# ML estimates

According to ML-r2SCAN+rVV10 with HSE06 band edges, the trigonal BaSb₂O₆(10-12)/cubic InSb(110) heterojunction has a valence offset (film less substrate) of -3.81 eV.